Please note that all values here are machine-learned estimates of the indicated method's results, not actual calculations or measurements. Some random noise has been added.

Note on monolayer MoSe2 with the Pt adatom sitting right next to a single Mo vacancy: pair binding energy (neutral charge states, negative if unbound) with surrogate HSE06 is 5.1 eV.
The surrogate HSE06 functional places the binding energy (energy released when two neutral defects form a neutral pair) for a complex of interstitial Pd and the Mo-on-Si substitution at nearest-neighbour separation in SiC (F-43m) at 2.32 eV.
We report the surrogate r2SCAN impurity-modified work of separation for the Na(110)/rhombohedral perovskite-type LaAlO3(10-10) stack with an amount of N equivalent to 1.27 ML between the layers (remark: not checked against measurements) as 0.1 J/m².
According to surrogate r2SCAN, the segregation energy (final minus initial energy as the dopant leaves the semiconductor interior for the best interface site) for the amorphous Hf0.9Si0.1O1.45N0.36/SiGe(001) interface with N at an interstitial site (remark: an idealized interface; a learned potential made the glass) equals -1.5 eV.
If you need the pairing energy (isolated neutral defects minus neutral pair, positive if bound) for a single As atom replacing Hf and substitutional F on the O site side by side in HfO2 (Pca21), surrogate HSE06 gives 1.92 eV.
Surrogate HSE06 pair binding energy (energy of the isolated neutral defects minus that of the neutral pair) for interstitial vanadium and one Co atom in an interstitial position in adjacent positions in the CeO2 lattice: 0.9 eV.
For Al(111) on HfC(110) (rock salt structure) with B impurities at 8.8e14 cm⁻² where the two meet (remark: not checked against measurements), surrogate r2SCAN gives the work of adhesion (energy per area to part the interface into relaxed surfaces, leaving the impurity where the energy is lower) as 1.5 J/m2.
The table lists the surrogate HSE06 neutral-pair binding energy for the Zn-on-Ge substitution and the O interstitial in adjacent positions in the SiGe lattice as 0.70 eV.
The surrogate r2SCAN functional places the impurity-modified work of separation for the In(101)/Ni2Si(210) (Co2Si structure) stack with Cl at an areal density of 4.8 nm^-2 between the layers (remark: not checked against measurements) at 1.0 J/m2.
Checked the surrogate r2SCAN segregation energy (energy change on moving the dopant from inside the semiconductor to its most stable interface site) for an interstitial B atom placed at the PtSi (MnP type)-on-SiGe(110) interface (remark: an idealized interface) and got -3.4 eV.
